At the ML-r²SCAN+rVV10 level, C2H8Sb2O3 (Pna21) shows a hole density of states mass of 3.26 m_e. According to ML-DFT (r2SCAN), MgB$_2$O$_4$ (P2$_1$/c) has a hole density of states mass of 7.5 m_e. At the ML-DFT (r2SCAN) level, FeAs$_4$ (C222$_1$) shows a hole density of states mass of 3.18 m_e. At the ML-r²SCAN+rVV10 level, LiSnCl$_3$ (R3c) shows a hole density of states mass of 6.2 m_e. According to ML-DFT (r2SCAN), HgMoF6 (C2/c) has a hole density of states mass of 10.1 m_e. According to ML-r²SCAN+U, LiSm$_2$WO$_6$ (P2$_1$/c) has a hole density of states mass of 8.2 m_e. At the ML-r²SCAN+rVV10 level, C$_7$H$_{24}$NNaO$_5$S$_2$ (P$\bar{1}$) shows a hole density of states mass of 13.2 m_e. According to ML-r²SCAN+rVV10, ordered FrBr$_{0.25}$Cl$_{0.75}$ (Cmmm) has a hole density of states mass of 6.9 m_e. At the ML-r²SCAN+rVV10 level, C$_{14}$H$_{10}$Ag$_2$Se$_2$O$_9$ (C2/c) shows a hole density of states mass of 7.4 m_e. According to ML-r²SCAN+rVV10, Si$_{24}$H$_{16}$P$_2$ (P$\bar{1}$) has a hole density of states mass of 2.44 m_e. According to ML-r²SCAN+rVV10, Pb$_4$H$_{14}$Cl$_2$S$_2$ (P2$_1$/c) has a hole density of states mass of 1.16 m_e. According to ML-r²SCAN+rVV10, S$_{10}$H$_8$B$_2$N$_4$F$_4$ (P4bm) has a hole density of states mass of 4.9 m_e. At the ML-DFT (r2SCAN) level, monoclinic NaDyW₂O₈ (sodium dysprosium double tungstate) (P2/c) shows a hole density of states mass of 5.2 m_e. According to ML-r²SCAN+rVV10, Cs$_2$LiInBr$_6$ (I4/m) has a hole density of states mass of 6.1 m_e. At the ML-r²SCAN+rVV10 level, Mg$_8$Sb$_5$Br (I$\bar{4}$) shows a hole density of states mass of 1.48 m_e. According to ML-r²SCAN+U+rVV10, AgOF$_3$ (P$\bar{1}$) has a hole density of states mass of 6.4 m_e. At the ML-DFT (r2SCAN) level, Ca$_5$Sn$_2$GeCO$_9$ (P$\bar{1}$) shows a hole density of states mass of 4.7 m_e. According to ML-r²SCAN+U, CaRh$_2$V$_2$O$_8$ (C2) has a hole density of states mass of 3.71 m_e. According to ML-DFT (r2SCAN), Ca$_2$CrAuSe$_2$OF$_2$ (I4/mmm) has a hole density of states mass of 2.72 m_e. According to ML-DFT (r2SCAN), RbMgAlZnSnP$_{16}$ (C2) has a hole density of states mass of 2.31 m_e. At the ML-r²SCAN+rVV10 level, ordered CaMg$_{0.5}$Zn$_{0.5}$TeSe (P3m1) shows a hole density of states mass of 1.58 m_e. At the ML-r²SCAN+rVV10 level, C$_{12}$H$_{18}$Cl$_2$ (P2$_1$/c) shows a hole density of states mass of 8.4 m_e. At the ML-r²SCAN+U level, Cd$_2$CoAsO$_6$ (C2/c) shows a hole density of states mass of 7.0 m_e. At the ML-DFT (r2SCAN) level, BaSiWO$_6$ (P312) shows a hole density of states mass of 2.92 m_e.